| Crystal | Symmetry | Theory | Plasma frequency [eV] |
|---|---|---|---|
| Ba2VNbO6 | Fm-3m | ML-DFT-r2SCAN | 1.65 |
| Ni₃V(PO₄)₄ | Pm, monoclinic | ML-r2SCAN+U | 0.36 |